formula	symmetry	functional	shear modulus μ [GPa]
C3H3CuLiO6	#2	ML-r2SCAN+U+rVV10	15.0
ScPd5Ge	#123	ML-r²SCAN	64